Estimates, from a fitted model

Columns: ML-estimated high-frequency dielectric constant; ML-estimated heat of formation [eV/atom]; ML-estimated thermal conductivity [W/(m K)]; ML-estimated bandgap [eV]
Sr0.97Ba0.03Cl2 2.8, -2.88, 1.74, 7.48
Al0.64In0.13Ga0.23P0.01N0.99 4.6, -1.20, 12.3, 4.10
Tb2Ti2N7 10, -1.42, 5.4, 1.33
LiBeI3 3.7, -0.97, 0.95, 4.93
Eu3In3P5 12, -0.93, 2.92, 0.63
Bi0.4Y0.6VO4 4.7, -2.66, 2.40, 2.68
Pb0.36Sn0.64Te 43, -0.33, 1.94, 0.09
CdFe2S4 7.8, -0.60, 4.02, 0.87
KAlTe2 5.6, -0.96, 1.21, 2.66
LaBa2PN4 5.7, -1.25, 2.09, 2.64
Li3TaBr8 3.6, -1.43, 0.57, 2.89
WCl4 4.6, -0.94, 3.70, 1.50
Bi0.53Y0.47VO4 4.9, -2.51, 2.29, 2.59
GeCl2 (C2/c) 4.4, -0.91, 1.52, 4.03
Li6MnSe4 (P63mc) 4.5, -1.30, 2.74, 3.15
BaGa2O4 3.1, -2.59, 3.67, 4.99